Provenance: each value below was estimated by a machine-learned model emulating the named method, and none was calculated or measured. Some random noise has been added.

Within the ML-r2SCAN approximation, the interface segregation energy for a single magnesium atom replacing Ge at the interface that Ge(001) forms with ScSi (CrB type) (remark: an idealized interface) takes the value -2.4 eV.
Going by ML-r2SCAN, the interfacial segregation energy (energy at the preferred interface site, taking the semiconductor interior as zero) for one chlorine atom in an interstitial position where a-HfTiO₄ meets Si(001) (remark: an idealized interface; a learned potential made the glass) should be about -2.2 eV.
For the solute segregation energy (energy with the dopant at its preferred interface site less that with it in the semiconductor) of substitutional tellurium on the Si site at the buried interface of YRh₂ (relaxed from COD 1537870)-covered Si(001) (remark: an idealized interface), ML-r2SCAN yields -1.83 eV.
ML-r2SCAN segregation energy (dopant energy at the best interface site minus that inside the semiconductor) for the ruthenium interstitial at the buried interface of Nb₃Ge-covered Ge(110) (remark: an idealized interface): -3.3 eV.
Entry for one fluorine atom in an interstitial position at the interface between K and Si(001) (remark: an idealized interface): ML-r2SCAN minimum segregation energy (interface minus semiconductor interior, at the most favourable site) = -3.75 eV.
According to ML-r2SCAN, the segregation energy per atom (most stable interface position minus a position inside the semiconductor) for antimony substituting for Ge placed at the Ni₂Ge (Co2Si type)-on-Ge(110) interface (remark: an idealized interface) equals about -1.41 eV.
